{"formula": "C13H12Ir4", "sg": "R-3c, no. 167", "xc": "ML-r²SCAN+rVV10", "electron effective mass [m0]": 1.46}